Estimates, from a fitted model

# ML-estimated average atomic volume [Å³/atom]; ML-estimated characteristic Debye temperature [kelvins]
Mn3Cu0.93Rh0.07N0.92 (#221) = 12.10, 440
Ga3Ag5 = 16.79, 230
PtCuC2 = 11.98, 310
Sr0.2Ca0.8Mn2Sb2 = 26.9, 240
Mn2MoO9Pb3 (#164) = 13.70, 270
GeTe2O1.08S4.92 = 25.6, 190
LiAlSe2O6 (Pnma) = 11.84, 430
Bi4Mn2O13 = 12.40, 340